Machine-learning estimates, not calculations

1. zircon, ZrSiO4, Ge at a site normally held by Zr directly beside one P atom in place of a host Zr atom: ML-HSE06 energy lowering upon pairing, Ge_Zr(-2) + P_Zr(-1) → Ge_Zr–P_Zr(-3) 0.06 eV
2. MgO in Fm-3m, K on the Mg site paired with a Mg vacancy in the -3 charge state, rock-salt: ML-estimated r2SCAN migration barrier 2.31 eV
3. corundum (Al2O3), first-neighbour pair formed by the N_O substitutional defect and substitutional Sc on the Al site: ML-estimated HSE06 binding energy for E_F pinned at the conduction band's bottom -0.29 eV
4. monoclinic Ga2O3, Cl occupying one O site as a nearest neighbour of Li substituting for Ga: ML-estimated HSE06 (remark: shallow levels aren't counted) depth of the 0/-1 level below the CBM 2.85 eV
5. 4H-SiC, pair made of As at the Si position and interstitial vanadium: ML-estimated HSE06 binding energy (positive if they attract) (As_Si(+1) + vanadium_i(+2) → As_Si–vanadium_i(+3)) -0.91 eV
6. cubic Y2O3, one C atom in place of a host O atom as a nearest neighbour of Ge substituting for Y: ML-predicted HSE06 neutral-state association energy 3.4 eV
7. wurtzite GaN, phosphorus replacing a nitrogen atom beside bromine replacing a nitrogen atom: ML-predicted HSE06 (remark: shallow levels aren't counted) energy of the +2/0 transition above the valence band top 2.87 eV
8. β-Si3N4, P on the Si sublattice directly beside Zr on the Si sublattice: surrogate HSE06 binding energy (positive if they attract) (P_Si(-1) + Zr_Si(0) → P_Si–Zr_Si(-1)) 1.01 eV